These calculated values have been blurred a little, so none is exact

corundum (alumina), nearest-neighbor C_{Al}–C_{Al} pair
functional: approximate DFT-HSE06
remark: the host may rearrange around C_Al–C_Al(0); C_Al–C_Al(0) may not be converged
E_bind for EF = Ev + Eg/2 (positive means attraction): 3.6 eV

monoclinic hafnium oxide, nearest-neighbor Ba_{Hf}–Sn_{Hf} pair
functional: approximate DFT-HSE06
remark: the host may rearrange around Ba_Hf–Sn_Hf(0); the host may rearrange around Ba_Hf(0)
E_bind for (Ba_{Hf}-Sn_{Hf})⁰ formed from Ba_{Hf}⁰ + Sn_{Hf}⁰ (positive means attraction): 0.37 eV